single-layer PtS2/Au(100); ML-r2SCAN+rVV10; unrelaxed work of separation 0.85 J/m²
InGaO3(0001) with a rhombohedral Al2O3(0001) overlayer; ML-r2SCAN+rVV10 with HSE06 band edges; valence offset (film less substrate) 0.67 eV
C16H13N3O4 (space group P-1), (001) surface, from the bulk band edges; ML-HSE; ionization energy 5.95 eV
Cd4SiSn3P8 (space group Cm); ML-r2SCAN, quasi-harmonic to first order; mean linear thermal expansion at 300 K by r2SCAN 5.6 10⁻⁶/K
Cu2KSe3 (space group C2/m, no. 12); ML-r²SCAN; bulk modulus 28.7 GPa
Ce2Y4AlH6F (space group Cmmm, no. 65); ML-r²SCAN; shear modulus 38.6 GPa
a-Si-P (34 at.% P, balance Si, mass density 2.157 g cm⁻³); ML-r2SCAN+rVV10 (remark: a learned potential made the glass); formation energy 0.14 eV/atom
Sc3Te4 homobilayer; ML-r2SCAN+rVV10 (remark: this method failed a lab check); work of separation 0.311 J/m²
a-Se-Ge-As-Sn (27 at.% Ge, 18 at.% As and 9 at.% Sn, balance Se); ML-r2SCAN+rVV10 (remark: a learned potential made the glass); density 4.81 g/cm³
ScPt(110) deposited on cubic GeTe(100); ML-r2SCAN+rVV10 (remark: this method failed a lab check); work of separation 1.58 J/m²
monolayer α-In2Se3 (tetrahedral In down) on Nb(110); ML-r2SCAN+rVV10 with HSE06 band edges (remark: this method failed a lab check); electron barrier 0.49 eV
Cu3FeRh4O9 (space group P-6m2, no. 187); ML-r2SCAN+U; mean electron effective mass 7.7 m_e
Zr24In11Sn3N42 (space group Cm, no. 8); ML-r²SCAN; predicted band gap 0.00 eV
Cs2RbPaF8 (space group I-4m2, no. 119); ML-r²SCAN; hole mass 18.1 m_e
SrSiAsP (space group Cc, no. 9), Sr/Si site exchange, charge: 0; ML-r²SCAN; energy to exchange two nearby atoms 3.70 eV
C2/m SrBi2O4(100) on Pmc21 ScAlN2(010) [wurtzite (10-10)], fit 2; ML-r2SCAN+rVV10 with HSE06 band edges; valence offset (film less substrate) -1.30 eV
CaSnPb(010) surface (space group Pnma, no. 62); ML-r²SCAN; surface energy 0.43 J/m2
amorphous SiO2/HfO2 with a mixed-oxide dipole layer (50% Li, 50% Zr, 3.6×10¹⁴ cations/cm²); ML-r²SCAN (remark: a learned potential made the glass; this method failed a lab check; the HfO2 is largely crystalline); threshold shift -0.561 V
SrSn0.75Ti0.25O3/LaScO3 on SrTiO3(001); an ML model of a dielectric-dependent hybrid+SOC (remark: this method failed a lab check); hole barrier from the first layer into the second -0.54 eV
NaTl2F7 (space group R-3m); ML-HSE; electronic permittivity 2.58
La4HfO8 (space group Cmc21); ML-PBE0; static dielectric constant 18.7
Sr14Sn3Te4As2S12 (space group R3, no. 146); ML-r2SCAN+rVV10; shear modulus 25.5 GPa
GaRu3RhW4(10-10) surface (space group P-6, no. 174); ML-r²SCAN; work function 4.66 eV
C13H14BClN4O4 (space group P-1, no. 2); ML-r2SCAN+U+rVV10; predicted band gap 2.82 eV